Ni(111) on Mo2C(110) (ζ-Fe2N structure) by ML-r²SCAN+rVV10 (remark: this method failed a lab check) -> work of separation 4.20 J/m²
Ta-terminated Ta₂B (001) covered by Ru (0001) by ML-r²SCAN+rVV10 (remark: this method failed a lab check) -> work of separation 5.88 J/m²
Ir(001) on TaB(111) (CrB structure) by ML-r²SCAN+rVV10 (remark: this method failed a lab check) -> work of separation 5.79 J/m²
Na(110) on LiTaO3(10−10) (lithium niobate structure) by ML-r²SCAN+rVV10 (remark: this method failed a lab check) -> work of separation 0.72 J/m²
Pt-terminated PtCoO₂ (0001) covered by NiAl (110) by ML-r²SCAN+rVV10 (remark: this method failed a lab check) -> work of separation 5.45 J/m²
Ni₂Si (210) covered by Al (001) by ML-r²SCAN+rVV10 (remark: this method failed a lab check) -> work of separation 3.05 J/m²
CuZn(110) on TaB(101) (CrB structure) by ML-r²SCAN+rVV10 (remark: this method failed a lab check) -> work of separation 3.35 J/m²
Pb(111) on O-ended PtCoO2(01−11) (delafossite structure) by ML-r²SCAN+rVV10 (remark: this method failed a lab check) -> work of separation 1.54 J/m²